Machine-learning estimates for materials that may not exist (not calculations).

ML-r2SCAN+U predicts that strontium calcium beryllium oxide (Sr3CaBe2O8) (P4mm) has a hole mass (along c) of 4 m_e.

ML-r2SCAN+U+rVV10 gives cerium thallium cobalt chloride (Ce2Tl7Co2Cl16) (Cmme) a hole mass (along c) of 20 m_e.

ML-r2SCAN+rVV10 predicts that Rb2PtBr2I4 (I4/mmm) has a hole mass (along c) of 1.0 m_e.

ML-r2SCAN+rVV10 gives Rb4MgSi2Te6 (C2) a hole mass (along c) of 4 m_e.

ML-r2SCAN+U predicts that AgRu(PO4)2 (C2/m) has a hole mass (along c) of 3 m_e.

ML-r2SCAN meta-GGA gives Ta3SbP6O24 (R3) a hole mass (along c) of 10 m_e.

ML-r2SCAN+rVV10 gives RbLiZnPo2 (I-4m2) a hole mass (along c) of 1.1 m_e.

ML-r2SCAN+U predicts that MgSnTeO6 (P42nm) has a hole mass (along c) of 2.2 m_e.

ML-r2SCAN+U predicts that SrCr(VO4)2 (I-4) has a hole mass (along c) of 12 m_e.

ML-r2SCAN meta-GGA gives Mg2PSe (Cmmm) a hole mass (along c) of 0.7 m_e.

ML-r2SCAN+rVV10 gives barium manganese chloride (Ba2MnCl6) (P-31m) a hole mass (along c) of 5 m_e.

ML-r2SCAN+rVV10 predicts that lithium magnesium tin sulfide (Li2MgSnS4) (I-4) has a hole mass (along c) of 1.4 m_e.